Surrogate-model predictions for possibly hypothetical materials

* Ga$_2$ZnRu$_4$Sc (P4/mmm): ML-r2SCAN meta-GGA plasma energy 4.72 eV
* Ir$_4$Ge$_3$ (Cmcm): ML-r2SCAN meta-GGA plasma energy 3.44 eV
* LaMgScBiC (Cm): ML-r2SCAN meta-GGA plasma energy 2.53 eV
* Ga$_9$Co$_3$Gd$_2$ (Cmcm): ML-r2SCAN meta-GGA plasma energy 2.67 eV
* GaIn$_2$ZnGe$_2$ (Ibam): ML-r2SCAN meta-GGA plasma energy 5.41 eV
* Y$_4$AsS$_3$ (Cmmm): ML-r2SCAN meta-GGA unscreened plasma frequency ω$_p$ from the r²SCAN functional 4.84 eV
* CaCd2BiAs (P3m1): ML-r2SCAN+rVV10 plasma energy 0.88 eV
* Co4Ni8Pt (C2/m): ML-r2SCAN meta-GGA plasma energy 5.40 eV